Machine-learning estimates, not calculations

compound & method & W_sep [J/m²] \\
\hline
tetragonal Ir3Si(101) deposited on orthorhombic IrGe(001) & surrogate r2SCAN+rVV10 & 3.46 \\
tetragonal InBi(001) deposited on orthorhombic WP2(010) & surrogate r2SCAN+rVV10 & 0.79 \\
orthorhombic Fe3C(010) deposited on cubic YPt2(111) & surrogate r2SCAN+rVV10 & 3.85 \\
Fm-3m Ca(110) on Fm-3m Co2FeAl(110) & surrogate r2SCAN+rVV10 & 2.27 \\